Q: What does ML-r²SCAN give for Nb10Al6Ir (space group P-31m)?
A: The interband ε2 (0.5 eV) is 82.

Q: What does ML-r²SCAN give for Sc2PtAs2 (space group P63/mmc)?
A: The interband ε2 (0.5 eV) is 16.

Q: What does ML-r²SCAN give for Sr3Mg2Zn4In8Sn4Os3 (space group P4/mmm)?
A: The interband ε2 (0.5 eV) is 42.

Q: What does ML-r²SCAN give for Zr3MnPd2Ga3 (space group P-62m)?
A: The interband ε2 (0.5 eV) is 49.

Task: estimate the ML-r²SCAN result for NbSb3C2P2 (space group P3m1).
Answer: interband ε2 (0.5 eV) 14

Task: estimate the ML-r²SCAN result for HfRuZn (space group P-62m).
Answer: interband ε2 (0.5 eV) 76

Task: estimate the ML-r²SCAN result for Sc9Zn4Au9 (space group I4/mmm).
Answer: interband ε2 (0.5 eV) 77

Task: estimate the ML-r²SCAN result for Zr10Al23Cu3Pd14 (space group P212121).
Answer: interband ε2 (0.5 eV) 57